Machine-learning estimates (not calculations).

the Cs2PtCl6(111) (Fm-3m)/SrCaGe(100) (Pnma) heterointerface was studied in ML-r2SCAN+rVV10 with HSE06 band edges, where its VBO (film − the substrate) equals -2.3 eV.

the Rb2CaH4(001) (I4/mmm)/ZnTe(110) (F-43m) heterointerface was studied in ML-r2SCAN+rVV10 with HSE06 band edges, where its VBO (film − the substrate) equals -0.3 eV.

the InSb(110) (F-43m)/AgAlO2(10-10) (P63/mmc) heterointerface, coincidence cell 2 was studied in ML-r2SCAN+rVV10 with HSE06 band edges, where its VBO (film − the substrate) equals 2.1 eV.

Within ML-r2SCAN+rVV10 with HSE06 band edges, the KErS2(0001) (R-3m)/LiAlSi(110) (F-43m) heterointerface (remark: 4f levels left out) is found to have a VBO (film − the substrate) of -0.1 eV.

the SrO(100) (Fm-3m)/RbYS2(0001) (R-3m) heterointerface was studied in ML-r2SCAN+rVV10 with HSE06 band edges, where its VBO (film − the substrate) equals -2.2 eV.

the Ta2O5(110) (C2/c)/ScAl3C3(10-12) (P63/mmc) heterointerface, coincidence cell 2 was studied in ML-r2SCAN+rVV10 with HSE06 band edges, where its VBO (film − the substrate) equals -3.7 eV.

Within ML-r2SCAN+rVV10 with HSE06 band edges, the SrS(100) (Fm-3m)/Ba5Nb4O15(0001) (P-3m1) heterointerface is found to have a VBO (film − the substrate) of 2.1 eV.

Pnma Sb2Se3(101) on R-3m CaCN2(11-20) was studied in ML-r2SCAN+rVV10 with HSE06 band edges, where its VBO (film − the substrate) equals 0.3 eV.

the ZnSb2O6(100) (P42/mnm)/AlP(111)B (F-43m) heterointerface, coincidence cell 2 was studied in ML-r2SCAN+rVV10 with HSE06 band edges, where its VBO (film − the substrate) equals -2.4 eV.

Within ML-r2SCAN+rVV10 with HSE06 band edges, the CuAlTe2(110) (I-42d)/NaTmS2(0001) (R-3m) heterointerface (remark: 4f levels left out) is found to have a VBO (film − the substrate) of -0.9 eV.

Within ML-r2SCAN+rVV10 with HSE06 band edges, the Sr3P2O8(0001) (R-3m)/PbTe(110) (Fm-3m) heterointerface is found to have a VBO (film − the substrate) of -2.1 eV.

the RbSmS2(10-11) (R-3m)/BaS(100) (Fm-3m) heterointerface was studied in ML-r2SCAN+rVV10 with HSE06 band edges (remark: 4f levels left out), where its VBO (film − the substrate) equals -0.4 eV.

the CuInO2(01-12) (R-3m)/SrAgP(10-10) (P63/mmc) heterointerface was studied in ML-r2SCAN+rVV10 with HSE06 band edges, where its VBO (film − the substrate) equals -1.7 eV.

the LiZnP(110) (F-43m)/MoO3(100) (Pnma) heterointerface was studied in ML-r2SCAN+rVV10 with HSE06 band edges, where its VBO (film − the substrate) equals 2.9 eV.

Within ML-r2SCAN+rVV10 with HSE06 band edges, the BaTe(100) (Fm-3m)/CdSe(110) (F-43m) heterointerface is found to have a VBO (film − the substrate) of 0.4 eV.

the BaPbO3(001) (Imma)/CrSi2(10-10) (P6222) heterointerface was studied in ML-r2SCAN+rVV10 with HSE06 band edges, where its VBO (film − the substrate) equals -1.2 eV.